Approximate values from a learned model for real and hypothetical materials:

We ran ML-r2SCAN+U on Na3Mg2OsO6 [C2/m, No. 12] and found that its m_e* is 6.9 m₀. When La2Cr2Ge4Te5Se5O4 [P1, No. 1] is calculated with ML-r2SCAN+rVV10, the m_e* is 1.23 m₀. We ran ML-HSE06 with spin-orbit coupling where it matters, over all directions on GeSb2O6 [P312] and found that its m_e* is 0.45 m₀. We ran ML-DFT (r2SCAN) on V2W3O14 [I-4m2, No. 119] and found that its m_e* is 0.68 m₀.